Output of a DFT surrogate for possibly hypothetical materials

Calculations on the (301) face of Fe5Ir4 [I4/mmm, no. 139] with ML-BEEF-vdW, on RPBE's structures yield an adsorption energy ΔE_O calculated with the BEEF-vdW functional of -0.3 eV.
With an ML model of the study of adsorption in HSE06+D4 (starting from r2SCAN's structures), we obtain for the (103) surface of Ta3VCo8B8 [I4/mmm] an oxygen adsorption energy E_ads at the HSE06-D4 level of -2.1 eV.